compound & space group & functional & bulk modulus B [GPa] \\
\hline
BaCu$_{2}$O$_{4}$ & C2/m & ML-r2SCAN+U & 54 \\
BaSrLu2B2O8 & P21/m & ML-r²SCAN & 120 \\
CrVW$_{2}$O$_{8}$ & C2/m & ML-r2SCAN+U+rVV10 & 236 \\
Ta$_{16}$AlSi$_{10}$C$_{2}$ & P$\bar{6}$m2 & ML-r²SCAN & 222 \\